# Learned estimates of DFT results (not first-principles results)

hexagonal Pt2B(0001) on a cuprite Cu2O(111) substrate was studied in ML-r2SCAN+rVV10 (remark: this method failed a lab check), where its ideal work of separation (W_sep) equals 2.3 J/m2.
tetragonal Mo2N(001) on a tetragonal CdSnAs2(100) substrate, lattice match 2 was studied in ML-r2SCAN+rVV10 (remark: this method failed a lab check), where its ideal work of separation (W_sep) equals 2.0 J/m2.
Pnma SrHfO3(010) on Fm-3m Cu(110), fit 3 was studied in ML-r2SCAN+rVV10 (remark: this method failed a lab check), where its ideal work of separation (W_sep) equals 1.6 J/m2.
Within ML-r2SCAN+rVV10, cubic LaN(100) on a tetragonal BaSrTi2O6(110) [perovskite (100)] substrate (remark: this method failed a lab check) is found to have an ideal work of separation (W_sep) of 2.5 J/m2.
PbFCl-type NdSF(001) on a tetragonal CuGaSe2(110) substrate was studied in ML-r2SCAN+rVV10 (remark: this method failed a lab check), where its ideal work of separation (W_sep) equals 0.6 J/m2.
face-centered cubic Rh(111) on a rhombohedral Bi2Se3(0001) substrate was studied in ML-r2SCAN+rVV10 (remark: this method failed a lab check), where its ideal work of separation (W_sep) equals 1.6 J/m2.
cubic CdTe(111)B on a cubic CaS(100) substrate, lattice match 2 was studied in ML-r2SCAN+rVV10 (remark: this method failed a lab check), where its ideal work of separation (W_sep) equals 0.6 J/m2.
pyrochlore-type La2Zr2O7(110) on a chalcopyrite AgInTe2(001) substrate was studied in ML-r2SCAN+rVV10 (remark: this method failed a lab check), where its ideal work of separation (W_sep) equals 0.4 J/m2.